Surrogate-model predictions

We ran estimated HSE06 on Cl on C's site next to Mg on C's site in 4H-SiC in P63mc and found that its binding energy (positive if they attract) (Cl_C(+3) + Mg_C(-1) → Cl_C–Mg_C(+2)) is 1.9 eV. We ran surrogate HSE06 on substitutional Be on the Hf site as a nearest neighbour of La at a site normally held by Hf in monoclinic HfO2 and found that its equilibrium binding energy at mid-gap is 0.28 eV.